Crystal; Theory; Mass density [g/cm³]
glassy 60MgO-33SiO2-7TiO2 (mol%); an ML model of a learned potential; 2.83